Machine-learning estimates, not calculations

Task: estimate the estimated r2SCAN+rVV10 result for the GeS(100)/GaSb(111)A interface.
Answer: work of separation 0.44 J/m²

Task: estimate the estimated r2SCAN+rVV10 result for a Ce(001) coating on Mo-terminated Mo3Si(001) (A15 type) (remark: this method has passed no lab check, and failed one on pairs that react).
Answer: work of separation 3.45 J/m²

Task: estimate the estimated r2SCAN+rVV10 result for the Xe(111)/BaF2(111) interface.
Answer: work of separation 0.16 J/m²

Q: What does estimated r2SCAN+rVV10 give for the RuO2(110)/NaI(100) interface (remark: this method failed a lab check: work of separation)?
A: The work of separation is 0.6 J/m².

Q: What does estimated r2SCAN+rVV10 give for the Pb3O4(100)/SrF2(110) interface?
A: The work of separation is 0.48 J/m².

Task: estimate the estimated r2SCAN+rVV10 result for I4/mcm Nb5Ge3(101) on P6/mmm BaAg5(0001).
Answer: work of separation 2.19 J/m²

Task: estimate the estimated r2SCAN+rVV10 result for I4/mcm Ir3Si(110) on Cmc21 Bi2GeO5(100) (remark: this method failed a lab check: work of separation).
Answer: work of separation 2.82 J/m²

Q: What does estimated r2SCAN+rVV10 give for the Fe(110)/MgBr2(0001) interface (remark: this method failed a lab check: work of separation)?
A: The work of separation is 0.22 J/m².

Q: What does estimated r2SCAN+rVV10 give for Pm-3m TiRe(111) on Pm-3n Nb3Sn(111)?
A: The work of separation is 6.29 J/m².

Task: estimate the estimated r2SCAN+rVV10 result for the VN(100)/Sr3P4(100) interface (remark: this method failed a lab check: work of separation).
Answer: work of separation 0.83 J/m²

Task: estimate the estimated r2SCAN+rVV10 result for the MnAl(201)/TbAs(100) interface.
Answer: work of separation 1.98 J/m²

Q: What does estimated r2SCAN+rVV10 give for the YZn(111)/HfSe2(0001) interface (remark: this method failed a lab check: work of separation)?
A: The work of separation is 1.53 J/m².